Throughout this document, values are a machine-learned model's estimates of what the named functional would produce, not calculations or measurements. Some random noise has been added.

Result for the Tl(0001)-on-Al-terminated AlB2(0001) interface carrying C impurities at 2.9e14 cm⁻² (remark: this method has passed no lab check, and failed one on pairs that react), ML-estimated r2SCAN+rVV10 level, relaxed work of separation (impurity left on the energetically preferred surface): 1.04 J m⁻².
If ML-estimated r²SCAN is used for F at an interstitial site at the buried interface of amorphous SixGe1−xO2 (x = 0.7)-covered Si(100) (remark: an idealized interface; a learned potential made the glass), the resulting segregation energy per dopant atom is -3.3 eV.
Checked the ML-estimated HSE pair dissociation energy (energy needed to split the neutral pair into isolated neutral defects) for an extra vanadium atom on the monolayer paired with an added Li atom on top of the layer at nearest-neighbour distance in MoSe2 monolayer and got about 1.1 eV.
The value we adopt for the ML-estimated r²SCAN segregation energy (negative when the best interface site is more stable than a site inside the semiconductor) of substitutional Mg on the Si site at the Ti/Si(100) interface (remark: an idealized interface) is -2.7 eV.
Property: binding energy Eb (neutral pair from neutral constituents, positive means attraction); system: Co incorporated on the Ge sublattice complexed with a Na interstitial defect in zinc-blende SiGe (F4̄3m, No. 216, chemically ordered alloy); ML-estimated HSE value: 1.3 eV.
Modelling an interstitial Al atom at the interface that Ge(100) forms with Ni3Ge (remark: an idealized interface) with ML-estimated r²SCAN, one finds that the interface segregation energy (referenced to the dopant inside the semiconductor, negative if the best interface site attracts it) is -3.5 eV.
If you need the binding energy for neutral defects (isolated defects minus complex) for the P_{C}–Ni_{Si} pair in 4H-silicon carbide (P63mc), ML-estimated HSE gives about 4.0 eV.
Checked the ML-estimated HSE E_bind (> 0 is attractive) for neutral defects for a nearest-neighbor Be_Sr–H_O pair in tetragonal strontium titanate (I4/mcm) and got 0.5 eV.
What does ML-estimated HSE give for the binding energy (positive if they attract) (between neutral defects) of a substitutional Ru impurity adjacent to the Sc interstitial in diamond cubic Si? 1.58 eV.
